Surrogate-model predictions

- Pna21 MgGeN2(100) on top of Pnma Sr2Si(100): estimated r²SCAN+rVV10 work of separation 1.58 J/m²
- Fm-3m KH(100) on P42/mnm GeO2(100): estimated r²SCAN+rVV10 work of separation 0.47 J/m²
- Au(001) on a RuO2(101) substrate: estimated r²SCAN+rVV10 (remark: this method has passed no lab check, and failed one on pairs that react) work of separation 1.24 J/m²
- P42/n Hf3Ge(100) on top of Pm-3m ScRh3(100): estimated r²SCAN+rVV10 work of separation 5.44 J/m²
- P21/c Pt5Se4(001) on top of P4/mbm V3B2(201): estimated r²SCAN+rVV10 work of separation 2.77 J/m²
- P63/mmc Ti2AlC(0001) on R-3m Ba3P2O8(0001): estimated r²SCAN+rVV10 (remark: this method failed a lab check: work of separation) work of separation 0.44 J/m²
- Pm-3m CuAu3(110) on top of P-4m2 AlGaAs2(112) [zincblende (110)]: estimated r²SCAN+rVV10 (remark: this method failed a lab check: work of separation) work of separation 1.75 J/m²
- Pn-3m Cu2O(111) on top of Pmc21 AlGaN2(110) [wurtzite (10-10)]: estimated r²SCAN+rVV10 work of separation 2.41 J/m²
- Pnma GeSe(100) on top of P63mc CdSe(11-20): estimated r²SCAN+rVV10 work of separation 0.28 J/m²
- I-42d CuInTe2(110) on Pm-3m CsBr(110): estimated r²SCAN+rVV10 work of separation 0.26 J/m²
- F-43m GaAs(110) on top of R-3m NaLuS2(10-14): estimated r²SCAN+rVV10 work of separation 0.53 J/m²
- P63/mmc V2AlC(10-10) on top of Pm-3m MgPd(110): estimated r²SCAN+rVV10 work of separation 1.78 J/m²